crystal, theory, density [g/cm³]
amorphous Ga32Si18S50, an ML model of a learned potential, 2.94
amorphous Si42Mg42Al16 oxide, an ML model of a learned potential, 2.63
melt-quenched amorphous Si0.55La0.28Al0.17O1.775, an ML model of a learned potential, 3.58
melt-quenched amorphous Al0.46Si0.39La0.15O1.695, an ML model of a learned potential, 3.21
amorphous As58Ge7Se35, an ML model of a learned potential, 4.35
"melt-quenched amorphous LaSiTaOxNy (La:Si:Ta = 41:36:23, O:N = 77:23)", an ML model of a learned potential, 5.72
amorphous Si83Ta17 oxynitride with 27% N, an ML model of a learned potential, 3.46
melt-quenched amorphous Ga0.27Ge0.3Se0.43, an ML model of a learned potential, 4.70
melt-quenched amorphous Ga0.15Si0.04Se0.81, an ML model of a learned potential, 4.17
melt-quenched amorphous 88.3SiO2-11.7La2O3 (mol%), an ML model of a learned potential, 3.07
"melt-quenched amorphous SiYTaOxNy (Si:Y:Ta = 61:24:15, O:N = 80:20)", an ML model of a learned potential, 4.09
"melt-quenched amorphous AlSiOxNy (Al:Si = 70:30, O:N = 93:7)", an ML model of a learned potential, 2.75
melt-quenched amorphous Si0.47Ta0.32Sr0.21O1.95, an ML model of a learned potential, 4.55
amorphous Ge14Sb9Te32S45, an ML model of a learned potential, 4.07
melt-quenched amorphous Ge0.9Sc0.07Y0.03O1.95, an ML model of a learned potential, 3.28
"melt-quenched amorphous SiTaAlOxNy (Si:Ta:Al = 81:14:5, O:N = 89:11)", an ML model of a learned potential, 3.06